Surrogate-model predictions

{"formula": "monoclinic ZrO2", "sg": "P2_1/c, #14", "case": "zirconium-site indium paired with zirconium-site aluminum", "xc": "surrogate HSE06", "remark": "shallow levels aren't counted", "donor level (1+/0) above E_v [eV]": 0.47}
{"formula": "monoclinic HfO2", "case": "sodium interstitial defect paired with hafnium-site molybdenum", "xc": "ML-estimated HSE06", "remark": "shallow levels aren't counted", "double donor level (2+/1+) above E_v [eV]": 3}
{"formula": "HfSiO4", "sg": "I41/amd", "case": "Na on Si's site next to Ti on Si's site", "xc": "ML-estimated HSE06", "remark": "shallow levels aren't counted", "acceptor ionization energy (0/1-) [eV]": 1.46}
{"formula": "hexagonal GaN", "case": "missing nitrogen atom paired with gallium-site sodium", "xc": "ML-estimated HSE06", "remark": "shallow levels aren't counted", "transition level (1+/1-) above E_v [eV]": 1.31}
{"formula": "4H-SiC", "case": "chlorine interstitial defect paired with a missing carbon atom", "xc": "ML-predicted HSE06", "remark": "shallow levels aren't counted", "acceptor ionization energy (0/1-) [eV]": 2.62}
{"formula": "alpha-quartz SiO2", "sg": "P3221", "case": "C on O's site next to interstitial Li", "xc": "ML-estimated HSE06", "remark": "shallow levels aren't counted", "donor level (1+/0) above E_v [eV]": 3.28}
{"formula": "hexagonal La2O3", "sg": "P-3m1, #164", "case": "lanthanum-site silicon paired with lanthanum-site carbon", "xc": "estimated HSE06", "remark": "shallow levels aren't counted", "transition level (4-/6-) above E_v [eV]": 4.85}
{"formula": "ordered Hf0.5Zr0.5O2", "sg": "Pc, #7", "case": "hafnium-site scandium paired with hafnium-site lanthanum, atomically ordered alloy", "xc": "ML-predicted HSE06", "remark": "shallow levels aren't counted", "donor level (1+/0) above E_v [eV]": 0.66}
{"formula": "C", "sg": "Fd-3m, #227", "case": "copper interstitial defect paired with substitutional tin", "xc": "surrogate HSE06", "remark": "shallow levels aren't counted", "acceptor ionization energy (0/1-) [eV]": 4.07}
{"formula": "rhombohedral perovskite LaAlO3", "case": "aluminum-site scandium paired with lanthanum-site gallium", "xc": "ML-estimated HSE06", "remark": "shallow levels aren't counted", "double donor level (2+/1+) above E_v [eV]": 0.22}
{"formula": "2H-WSe2", "sg": "P6_3/mmc, #194", "case": "tungsten-site magnesium paired with tungsten-site cadmium", "xc": "ML-HSE06", "remark": "shallow levels aren't counted", "acceptor ionization energy (0/1-) [eV]": 0.52}
{"formula": "BN", "sg": "F-43m, #216", "case": "vanadium interstitial defect paired with a lithium interstitial defect", "xc": "ML-HSE06", "remark": "shallow levels aren't counted", "triple donor level (3+/2+) above E_v [eV]": 2.13}